ML estimates for possibly hypothetical materials (not simulated directly):

[ML-DFT (r2SCAN)] La3Mg4Ru4 (Immm, #71): R(633 nm) = 61.3 %
[ML-DFT (r2SCAN)] Ti4NbSiAsIr3 (Pmc21): R(633 nm) = 56.6 %
[ML-DFT (r2SCAN)] ZrMo2Sc (P4/mmm, #123): R(633 nm) = 57.5 %
[ML-DFT (r2SCAN)] ScZr4Pt5 (P4/mmm): R(633 nm) = 67.4 %
[ML-DFT (r2SCAN)] AgMg6Si2 (C2/m, #12): R(633 nm) = 62.7 %
[ML-DFT (r2SCAN)] BaGe2PdRh (Pmmn, #59): R(633 nm) = 54.0 %
[ML-DFT (r2SCAN)] Ti4WPd (P4/mmm, #123): R(633 nm) = 61.5 %
[ML-DFT (r2SCAN)] TiCoIrPt (Pmmm, #47): R(633 nm) = 61.8 %
[ML-DFT (r2SCAN)] Sr2Pd6As5 (I4/mmm, #139): R(633 nm) = 47.7 %
[ML-DFT (r2SCAN)] Nb3VCo2 (P4/mmm, #123): R(633 nm) = 58.7 %
[ML-DFT (r2SCAN)] Ba2MgZn7 (P-4m2): R(633 nm) = 65.2 %
[ML-DFT (r2SCAN)] Bi2PdS (Cmcm, #63): R(633 nm) = 55.0 %
[ML-DFT (r2SCAN)] W3Zr2Ni2 (C2/m, #12): R(633 nm) = 59.2 %
[ML-DFT (r2SCAN)] NbRuPt2 (I4/mmm, #139): R(633 nm) = 61.1 %
[ML-DFT (r2SCAN)] La2Y2Ag9 (P-31m, #162): R(633 nm) = 64.7 %
[ML-DFT (r2SCAN)] Mg2Rh4CuSb (R-3m, #166): R(633 nm) = 54.4 %